Surrogate-model predictions

When hexagonal WC(10-10) on hexagonal SrCuAs(10-10) is calculated with estimated r²SCAN+rVV10 (remark: this method failed a lab check: work of separation), the interfacial work of separation is 1.66 J/m2.
We ran estimated r²SCAN+rVV10 on cubic Ir(100) on orthorhombic Sb$_2$S$_3$(100) (remark: this method failed a lab check: work of separation) and found that its interfacial work of separation is 2.44 J/m2.
We ran estimated r²SCAN+rVV10 on orthorhombic Cu$_2$SnTe$_3$(101) on wurtzite-stannite Cu$_2$MgSiS$_4$(010) (remark: this method failed a lab check: work of separation) and found that its interfacial work of separation is 0.58 J/m2.
We ran estimated r²SCAN+rVV10 on P-3m1 HfTe2(0001) on P63/mmc C(0001) and found that its interfacial work of separation is 0.37 J/m2.
We ran estimated r²SCAN+rVV10 on monoclinic SrBiO$_3$(010) on cubic BaZrO$_3$(110) and found that its interfacial work of separation is 2.39 J/m2.
When A15 Nb$_3$Te(110) on hexagonal AlN(10-10) is calculated with estimated r²SCAN+rVV10 (remark: this method failed a lab check: work of separation), the interfacial work of separation is 2.73 J/m2.
When the Cr(110)/layered boron nitride-type BN(0001) interface is calculated with estimated r²SCAN+rVV10 (remark: this method failed its lab check), the interfacial work of separation is 1.26 J/m2.
We ran estimated r²SCAN+rVV10 on monoclinic Ta$_2$Te$_3$(20-1) on β-TeO$_3$(01-12) (remark: this method failed a lab check: work of separation) and found that its interfacial work of separation is 0.76 J/m2.
We ran estimated r²SCAN+rVV10 on cubic RuS$_2$(100) on α-CaF$_2$(110) and found that its interfacial work of separation is 0.46 J/m2.
When C2/m BaBiO3(111) on F-43m ScNiBi(110) is calculated with estimated r²SCAN+rVV10, the interfacial work of separation is 3.01 J/m2.
When Fm-3m VN(100) on Pnnm NiSb2(101) is calculated with estimated r²SCAN+rVV10, the interfacial work of separation is 1.16 J/m2.
We ran estimated r²SCAN+rVV10 on orthorhombic ScAlO$_3$(001) on polar orthorhombic ZrO$_2$(110) and found that its interfacial work of separation is 2.51 J/m2.
We ran estimated r²SCAN+rVV10 on rhombohedral Ni$_3$Se$_2$(10-11) on cubic NiMnSb(100) and found that its interfacial work of separation is 2.29 J/m2.
We ran estimated r²SCAN+rVV10 on hexagonal NdGa$_2$(10-11) on tetragonal Tb$_2$O$_2$Te(101) (remark: this method failed a lab check: work of separation) and found that its interfacial work of separation is 1.41 J/m2.
We ran estimated r²SCAN+rVV10 on orthorhombic Sr$_2$Ta$_2$O$_7$(010) on tetragonal MgSiAs$_2$(001) and found that its interfacial work of separation is 0.62 J/m2.
When Fd-3m LaRu2(100) on Fm-3m TaN(100) is calculated with estimated r²SCAN+rVV10, the interfacial work of separation is 2.6 J/m2.